Properties predicted by machine learning for materials that may not exist:

Within ML-DFT-r2SCAN, the (0001) surface of BaHfSi3O9 in P-6c2 is found to have an E_vac − E_VBM of 3.46 eV.
The oxygen self-interstitial (Oᵢ) in monoclinic InNbO₄ (indium niobate) in C2/m (growth conditions most conducive to defect formation) was studied in ML-r²SCAN with HSE06 band edges (remark: further charges may be stable), where its defect formation enthalpy with the Fermi energy at midgap equals 2.16 eV.